# Learned estimates of DFT results for materials that may not exist (not simulated directly)

Crystal & Space group & Theory & Result \\
\hline
LaN(100) with a MgAl$_2$O$_4$(100) overlayer & - & ML-r²SCAN+rVV10 with HSE06 band edges & conduction offset (film less substrate) 3.0 eV \\
Hf4Zn3In5Cu2Ag5 & P-3m1 & ML-r²SCAN & log moment slope with log volume 1.9 \\
triclinic C$_{21}$H$_{19}$N$_3$O$_4$ & No. 1 & ML-r²SCAN & strongest infrared line's intensity 2090 km/mol \\
Y2Tl3Ga5Ag3IrAu4 & P-1 & ML-r²SCAN & permittivity at 633 nm (ε2) 21 \\
ScYIr2B2N2 & P21/c & ML-r²SCAN & absorption of a small sphere in water (400 to 700 nm) 14 μm²/μm³ \\
orthorhombic Cu16 Ge3 Si9 & No. 59 & ML-r²SCAN & bulk over shear modulus 2.3 \\
K2LiAlCl6 & Fm-3m & ML-r²SCAN shifted to the HSE06 gap & refractive index at long wavelengths 1.7 \\
SrTeO4 & Pbcn & ML-r²SCAN & hole Frohlich coupling 7 \\